Estimates for ideal, clean interfaces

We ran ML-r²SCAN+rVV10 on CsCl-type TmTl(110) on a tetragonal Pt3Ge(211) substrate and found that its ideal work of separation is 3.45 J/m².

When Cu3Au(111) in contact with Nb2C(01−11) (anti-CdI2 type) is calculated with ML-r²SCAN+rVV10 (remark: this method has passed no lab check, and failed one on pairs that react), the ideal work of separation is 3.05 J/m².